Crystal	Space group	Functional	Predicted band gap Eg [eV]
Ba6Mg2Al6InTe19	P1, No. 1	ML-HSE06	0.5
Ti2TcO6	P21/c, No. 14	an ML model of an optimally tuned hybrid with spin-orbit coupling	2.2